Surrogate-model predictions

1. film of α-NdB3O6(10-1) on orthorhombic BaTiO3(100): ML-r2SCAN+rVV10 work of separation 1.2 J/m²
2. film of hcp Er(10-10) on tetragonal CoPt(101): ML-r2SCAN+rVV10 work of separation 4 J/m²